Surrogate-model predictions

{"compound": "rhombohedral perovskite LaAlO3", "system": "nearest-neighbor pair of a vacancy on the O site and Y replacing an Al atom", "method": "ML-predicted HSE06", "charge-neutral pair binding energy [eV]": 0.45}
{"compound": "wurtzite ZnO", "system": "complex of Be replacing a Zn atom and a F_i interstitial", "method": "ML-estimated HSE06", "association energy for Be_Zn(0) + F_i(+1) → Be_Zn–F_i(+1) [eV]": 0.76}